Please note that all values here are machine-learned estimates of the indicated method's results, not actual calculations or measurements. Some random noise has been added.

Question: For a single Mn interstitial trapped by a single MgV defect in diamond-cubic Ge, what is the attachment energy (one extra neutral interstitial joining a neutral cluster, positive if bound) in surrogate hybrid DFT (HSE06)? Answer: 2.31 eV.
The surrogate DFT (r2SCAN) result for the energy of segregation (dopant at the optimal interface site minus dopant in the semiconductor) of one Fe atom in an interstitial position at the interface that Ge(111) forms with RhO2 (remark: an idealized interface) is -1.73 eV.
When the dopant-decorated vacancy In2V in elemental silicon (Si) with N at an interstitial site attached (remark: all defects neutral) is treated with surrogate hybrid DFT (HSE06), the interstitial-to-cluster binding energy is 4.21 eV.
The surrogate DFT (r2SCAN) value of the interface segregation energy (referenced to the dopant inside the semiconductor, negative if the best interface site attracts it) for the SrSi (relaxed from COD 1538529)/Si(110) heterointerface hosting the Cu interstitial (remark: an idealized interface) is -1.5 eV.
With the surrogate hybrid DFT (HSE06) functional, the binding energy (positive if they attract) (between neutral defects) for the La-Al pair ($\mathrm{La_{Ga}}$–$\mathrm{Al_{i}}$) in GaAs (gallium arsenide) works out to 0.9 eV.
When Ca$_{\mathrm{Ge}}$–Al$_{\mathrm{Si}}$ in zinc-blende SiGe (long-range-ordered alloy) is treated with surrogate hybrid DFT (HSE06), the pair binding energy (energy cost of separating the pair) for neutral pair from neutral constituents is about 1.1 eV.
For the work of separation (relaxed, with the impurity staying on whichever surface gives the lower energy) of W2C(111) covered first with N at an areal density of 6.8 nm^-2 and then with RuAl(110) (remark: not checked against measurements), surrogate DFT (r2SCAN) yields about 2.53 J/m².
Applied to F at an interstitial site located at the SiGe(001)/V3Ge boundary (remark: an idealized interface), surrogate DFT (r2SCAN) gives the segregation energy (negative when the best interface site is more stable than a site inside the semiconductor) as -1.14 eV.
